Predictions of a model fitted to DFT for known or invented materials (not first-principles results)

| Crystal | Method | Interface energy [J/m²] |
|---|---|---|
| AuPb$_{3}$ on top of GaAs(100) | ML-r2SCAN meta-GGA | 0.6 |
| TaIr on top of 6H-SiC(0001) | ML-r2SCAN meta-GGA | 1.3 |
| YAs on top of AlSb(110) | ML-r2SCAN meta-GGA | 0.7 |
| TiOs on top of Ge(111) | ML-r2SCAN meta-GGA | 1.2 |
| V$_{3}$Pt on top of CdS(0001) | ML-r2SCAN meta-GGA | 0.6 |
| YCo$_{3}$ on top of AlN(10$\bar{1}$0) | ML-r2SCAN meta-GGA | 1.8 |
| Ti$_{3}$Cu$_{4}$ on top of AlAs(110) | ML-r2SCAN meta-GGA | 0.4 |
| PtAl$_{2}$ on top of GaAs(100) | ML-r2SCAN meta-GGA | 1.0 |